- Bi1 Ir1 Mg2 [#194]: ML-r2SCAN elastic constant C33 130 GPa
- La4 Ni2 Rh1 Zn1 [#166]: ML-r2SCAN elastic constant C33 75 GPa
- Li10Zn4O9 [P42/nmc]: ML-r2SCAN elastic constant C33 171 GPa
- Al2 Cd3 K1 Rh3 [#123]: ML-r2SCAN elastic constant C33 35 GPa